a-Zr₀.₇₅Ti₀.₂₅ was studied in ML-r2SCAN meta-GGA (remark: a learned potential made the glass), where its formation energy equals 0.15 eV/atom.
Within ML-r2SCAN meta-GGA, a pair of Si_Sc and Sc_Si antisite defects in O₇Sc₂Si₂ (C2/m, #12) (charge: 0) is found to have an energy to exchange two nearby atoms of 3.80 eV.
the interface of PbTiO₃ with Sr₀.₅Ca₀.₅Zr₀.₅Ti₀.₅O₃ on a (001) Ba₀.₅Ca₀.₅Hf₀.₅Ti₀.₅O₃ substrate was studied in an ML model of a dielectric-dependent hybrid with spin–orbit coupling (remark: this method failed a lab check), where its electron barrier from the first layer into the second equals 0.92 eV.
Within ML-r2SCAN meta-GGA, HfO₄Ti (P2/c, #13) (temperature: 300) is found to have a mean lattice thermal conductivity with one isotope of each element at 300 K by the Boltzmann equation in r2SCAN of 5.4 W/(m K).
Within ML-G0W0 with spin-orbit coupling, Ba₃BeTe₄ (P-43m, #215) is found to have an estimated band gap of 2.63 eV.
Within ML-r2SCAN, quasi-harmonic to first order, kesterite Ag₂Se₄SiZn is found to have a mean linear thermal expansion at 300 K by r2SCAN of 7.5 10⁻⁶/K.
Fe₈ScTi₇ (P-42m, #111) was studied in ML-r2SCAN meta-GGA, where its formation energy equals -0.15 eV/atom.
Within ML-r2SCAN meta-GGA, Ru and Sc on each other's sites in ScRu3Ga2 (Cmmm) (charge: 0) is found to have an energy to exchange two nearby atoms of 0.75 eV.
A (1 -2 1)-oriented surface of Fe₁₃Pd₂ (P-1, #2) was studied in ML-r2SCAN meta-GGA, where its adsorption energy of H2O by r2SCAN equals -0.55 eV.
the interface of β-Ga₁.₂₅Al₀.₇₅O₃ with β-Ga₀.₅Al₁.₅O₃ on a (001) β-Al₁.₂₅In₀.₂₅Ga₀.₅O₃ substrate was studied in an ML model of a dielectric-dependent hybrid with spin–orbit coupling (remark: this method failed a lab check), where its electron barrier from the first layer into the second equals 0.67 eV.
Within ML-r2SCAN+D4, a (1 0 1)-oriented surface of Hf₇PSb₃Se₆V (P4mm, #99) is found to have a work function of 4.26 eV.
Al₂As₄SnZn (I-42m, #121) was studied in ML-r2SCAN meta-GGA, where its electronic permittivity by r2SCAN equals 10.2.
Within ML-r2SCAN meta-GGA, non-crystalline Al₂O₃-HfO₂ (47.3 mol% HfO₂, balance Al₂O₃) (remark: a learned potential made the glass) is found to have a static dielectric constant of 11.9.
Within ML-r2SCAN meta-GGA, a neutral N vacancy in Sc3ZnN (Pm-3m) (N-rich) is found to have a formation energy of 5.10 eV.
Rh5Al6 (Immm) was studied in ML-r2SCAN, quasi-harmonic to first order, where its mean linear thermal expansion at 300 K by r2SCAN equals 8.8 10⁻⁶/K.
Within ML-r2SCAN+rVV10, two-layer Nb₂CuTe₄ (remark: this method failed a lab check) is found to have a work of separation of 0.414 J/m².
Within ML-HSE06 hybrid DFT, Pd on Sr's site in SrZnPF (P4/nmm) (remark: further charges may be stable) is found to have a transition level above valence band (0/-1) of 0.58 eV.
the FeB₄/SiGe(100) interface was studied in ML-r2SCAN meta-GGA, where its interface energy equals 1.58 J/m².
A (2 1 2)-oriented surface of AgBaPtRh (P4/mmm, #123) was studied in ML-r2SCAN meta-GGA, where its work function equals 3.00 eV.
non-crystalline Se₅₀Ge₄₃Si₇ was studied in ML-r2SCAN+D3 (remark: a learned potential made the glass), where its formation energy equals -0.15 eV/atom.
GePdRh (Pnma, #62) was studied in ML-r2SCAN+rVV10, where its bulk modulus equals 198 GPa.
Within ML-r2SCAN with HSE06's shift, non-crystalline TiO₂-BaO-HfO₂ (38 mol% BaO and 7 mol% HfO₂, balance TiO₂) (remark: a learned potential made the glass; this method failed a lab check) is found to have an estimated Tauc gap of 4.57 eV.
Within ML-r2SCAN meta-GGA, CuMoRh₂ (P2/m, #10) is found to have a formation energy of -0.11 eV/atom.
Cs₂CuSe₄Ta (C2, #5) was studied in ML-r2SCAN meta-GGA, where its hole mass equals 2.43 m_e.